Output of a DFT surrogate for materials that may not exist (not first-principles results).

ML-r2SCAN, quasi-harmonic to first order gives Rb3NaV2O7 (C2/m) a r²SCAN orientation-averaged coefficient of linear thermal expansion at 300 K of 22.4 ppm/K.

ML-r2SCAN, quasi-harmonic to first order predicts that BaV3Ag3SnO12 (C2/m) has a r²SCAN orientation-averaged coefficient of linear thermal expansion at 300 K of 8.6 ppm/K.

ML-DFT (r2SCAN) gives MnRe2C3 (P-62m) an average linear thermal expansivity at T = 300 K of 4.9 ppm/K.

ML-r2SCAN, quasi-harmonic to first order gives NiHg2BiPt4 (P-6m2) a r²SCAN orientation-averaged coefficient of linear thermal expansion at 300 K of 14.3 ppm/K.